Machine-learning estimates, not calculations

Calculations on substitutional Zn on the Ge site paired with interstitial Cu at nearest-neighbour distance in diamond-cubic Ge with ML-estimated HSE06 yield a pair binding energy for a Fermi level at the conduction band's bottom of 0.77 eV.
Calculations on a nearest-neighbor pair of a missing O atom and Al substituting for Sc in cubic Sc2O3 [Ia-3] with ML-estimated HSE06 yield a binding energy of the 0 complex of 0.1 eV.
With ML-HSE06, we obtain for a Fe interstitial paired with an extra, interstitial Li atom in Hf0.5Zr0.5O2 in hafnia's polar orthorhombic form, with Hf and Zr in alternate (001) planes a binding energy of the pair in charge state -1 of 0.57 eV.
Calculations on the nearest-neighbour pair of a vacancy left by a missing O atom and the Li_Al substitutional defect in α-Al2O3 with ML-estimated HSE06 yield a binding energy with pair and constituents neutral of 7.49 eV.